{"formula": "Sc5Se2", "sg": "C2/c", "xc": "ML-DFT-r2SCAN", "absorption of a small sphere in water (400 to 700 nm) [μm²/μm³]": 22}
{"formula": "LaHP4O12", "sg": "No. 2", "xc": "ML-DFT-r2SCAN", "elastic constant (C66) [GPa]": 27}
{"formula": "Sc6ZnCd2Se12", "sg": "No. 2", "case": "300 K", "xc": "ML-r2SCAN+rVV10", "tunnelling percent of conductivity": 19}
{"formula": "La2Pr4Zn3Sn6", "sg": "No. 136", "xc": "ML-DFT-r2SCAN", "colour CIELAB (L*)": 77}